Task: estimate the ML model of a dielectric-dependent hybrid + SOC result for SrTiO3/CaSnO3 on AgNbO3(001) (remark: this method failed a lab check).
Answer: Ec(CaSnO3) - Ec(SrTiO3) 0.5 eV

Q: What does ML-r2SCAN meta-GGA give for a-Fe69B24P7 (at.%) (remark: a learned potential made the glass)?
A: The formation energy per atom is 0.0 eV per atom.